Neural-network predictions for known or invented materials

* amorphous La2Si2O7 on top of 3C-SiC: ML-r2SCAN with hybrid band edges (remark: a learned potential made the glass; this method failed a lab check) electron barrier 3.41 eV
* amorphous SiTiO4 on top of monolayer WSe2: ML-r2SCAN with hybrid band edges (remark: a learned potential made the glass; this method failed a lab check) electron barrier 0.30 eV
* amorphous Dy0.7Ti0.3O1.2N0.3 on GaN: ML-r2SCAN with hybrid band edges (remark: a learned potential made the glass; this method failed a lab check; 4f levels left out) electron barrier 1.07 eV
* amorphous GaTaO4 on top of monolayer MoS2: ML-r2SCAN with hybrid band edges (remark: a learned potential made the glass; this method failed a lab check) electron barrier 1.38 eV